Y₂Ti₂S₇ (Fd3̄m), (2 1 1) surface plane | ML-r2SCAN meta-GGA | ionization potential (IP) 5.86 eV
Ce3PtZrO9 (Fmmm), neutral O vacancy, O-rich | ML-r2SCAN+U | formation energy E_f 2.86 eV
Y₆Cu₂Hg₂GeTe₁₄ (C2/c) | ML-r2SCANh | optical permittivity ε_opt 10.0
interface between Zn and AlGaSb₂(001) | ML-r2SCAN meta-GGA | interface energy E_int 0.57 J m⁻²
Zn₂Sn₂AsP₃ (C2), oxygen at the arsenic position, in the growth regime where the defect forms most readily | ML-r2SCAN with HSE06 band edges (remark: further charges may be stable) | E_form (EF at midgap) 1.90 eV
a-Al₂₃.₂Mg₈.₁Si₄.₉La₄.₅O₅₉.₃ | ML-r2SCAN meta-GGA (remark: a learned potential made the glass) | ΔEf -3.14 eV/atom
amorphous B1O1.09N0.27 on 4H-SiC | ML-r2SCAN with hybrid band edges (remark: a learned potential made the glass; this method failed a lab check) | conduction band offset (CBO, B₁O₁.₀₉N₀.₂₇ relative to 4H-SiC) 3.52 eV
Sr₂AuAl₆Si₄ (R3̄m) | ML-r2SCAN meta-GGA | G 44.6 GPa
Mg₂Ir₅InB₂ (P4/mbm), (1 1 0) surface plane | ML-r2SCAN meta-GGA | surface energy σ 1.90 J m⁻²
LaAs2 (Cmm2) | ML-DFT (PBEsol) | G 36.8 GPa
Sr₂Y₄Pb₃N₂ (Imm2) | ML-r2SCAN+rVV10 | plasma frequency ωp 2.04 eV
CuPd(110) deposited on B-terminated ReB₂(0001) | ML-r2SCAN+rVV10 (remark: this method failed a lab check) | reversible work per unit area to separate the interface into two free surfaces 3.03 J m⁻²
Ti₂TaAu (P4₂/mmc), (1 0 0) surface plane | ML-r2SCAN meta-GGA | work function Φ 4.00 eV
Hf2TiMn3 (P4/mmm) | ML-r2SCAN meta-GGA | compression modulus 84 GPa
Cs₄Mg₃H₁₀ (Cmce), strontium at the cesium position | ML-HSE06 hybrid DFT (remark: further charges may be stable) | charge-state transition level (0/+1) referenced to the VBM 3.94 eV
Sr₄Tm₄Ta₂WO₁₈ (P1̄) | ML-r2SCAN meta-GGA (remark: 4f levels left out) | estimated bandgap energy 3.39 eV
amorphous S24Se76 | ML-r2SCAN meta-GGA (remark: a learned potential made the glass) | static relative permittivity 7.00
RbLaZrO₄ (P4̄2₁m), at 300 kelvin | ML-r2SCAN meta-GGA | κL (isotopically pure) 3.03 W/(m·K)
Sr(111) on NiGe(210) (MnP structure) | ML-r2SCAN+rVV10 (remark: this method failed a lab check) | reversible work per unit area to separate the interface into two free surfaces 2.11 J m⁻²
Ca₅Cu₄S₇ (P6₃/mmc), sulfur-site vacancy, in the growth regime where the defect forms most readily | ML-r2SCAN with HSE06 band edges (remark: further charges may be stable) | E_form (EF at midgap) 2.89 eV
hexagonal Mo₂GaC(0001) on an orthorhombic Sb₂S₃(100) substrate | ML-r2SCAN+rVV10 with HSE06 band edges (remark: this method failed a lab check) | Schottky barrier to the conduction band 0.91 eV
LiMg₂TlSi₄Ru₃ (Fm3̄m) | ML-r2SCAN, quasi-harmonic to first order | mean linear thermal expansion coefficient at room temperature from r2SCAN 12.7 ppm/K
Sr₈CoSb₂As₂N₂ (Pm3̄m) | ML-r2SCAN+rVV10 | estimated bandgap energy 0.39 eV
AgCrNpS₄ (Imma) | ML-r2SCAN meta-GGA | static dielectric constant ε0 13.6
AgCoO3 (P-1) | ML-HSE06 hybrid DFT | optical permittivity ε_opt 11.5
CeRhCl4 (C2/c), Rh and Ce on each other's sites, charge: 0 | ML-r2SCAN meta-GGA | close anti-site pair energy 2.73 eV
ML MoTe₂ on a Pd(100) electrode | ML-r2SCAN+rVV10 | unrelaxed work of adhesion 1.71 J m⁻²
Zr₂NiAu₃Al₂ (P3m1) | ML-r2SCAN meta-GGA | E_f -0.64 eV/atom
Zr₄AgSi₄ (C2/m), (1 1 0) surface plane | ML-r2SCAN meta-GGA | work function Φ 3.89 eV
Ti₅Si₂Sb₂ (Pnma) | ML-r2SCAN meta-GGA | compression modulus 118 GPa
Ba₂La₄AlRh₂ (Pm) | ML-r2SCAN meta-GGA | plasma frequency ωp 1.70 eV
ordered In₀.₅Sc₀.₅N (R3̄m) | ML-r2SCAN meta-GGA | compression modulus 197 GPa